Properties predicted by machine learning (not calculations):

crystal & space group & method & highest infrared-active longitudinal optical mode frequency [cm-1] \\
\hline
CsRb3InGa3Br16 & P21/c & ML-r²SCAN and r²SCAN+rVV10 & 296 \\
AgYGe2Se6 & #163 & ML-r²SCAN and r²SCAN+rVV10 & 306 \\
K2Se3 & Cmc21 & ML-r²SCAN+rVV10 and r²SCAN & 254 \\
Ca2BiIrO6 & R-3 & ML-PBEsol+U & 638 \\
CsDyS2 & #166 & ML-r²SCAN+rVV10 and r²SCAN & 292 \\
Tl2NiO4 & #46 & ML-r²SCAN+U and HSE06 & 582 \\
BaSrZr2N4 & #194 & ML-DFT (r2SCAN) & 625 \\
Ag2HgSnTeS3 & #1 & ML-r²SCAN+rVV10 and r²SCAN & 348 \\
BaMgSnS3 & P21/m & ML-r²SCAN and r²SCAN+rVV10 & 403 \\
Ba3Sb2Si & #189 & ML-r²SCAN+rVV10 and r²SCAN & 317 \\
RbNbTeN2O10 & #2 & ML-r²SCAN and HSE06 & 1484 \\
double perovskite Sr2AlSbO6 & - & ML-DFT (r2SCAN) & 788 \\
Y2In4Se6SO2 & #2 & ML-r²SCAN and r²SCAN+rVV10 & 581 \\
SiSe2S6 & #146 & ML-r²SCAN+rVV10 and r²SCAN & 490 \\
MgZn2CdTe4 & #12 & ML-r²SCAN+rVV10 and r²SCAN & 284 \\
K14BeNi7F30 & I4/mmm & ML-DFT (r2SCAN) & 753 \\
MgZnTe2 & #6 & ML-r²SCAN and r²SCAN+rVV10 & 300 \\
Mg2Ta3Zn4N9 & P1 & ML-DFT (r2SCAN) & 878 \\
VAsO4 & #152 & ML-DFT (r2SCAN) & 969 \\
Li6In6Se14S3 & #62 & ML-r²SCAN+rVV10 and r²SCAN & 388 \\
Sc2Cd2Te5 & P-3m1 & ML-r²SCAN+rVV10 and r²SCAN & 257 \\
TlPd2F5 & #74 & ML-r²SCAN and HSE06 & 557 \\
Hf3Se2S4 & #156 & ML-r²SCAN+rVV10 and r²SCAN & 335 \\
FrMgF3 & Pm-3m & ML-DFT (r2SCAN) & 440 \\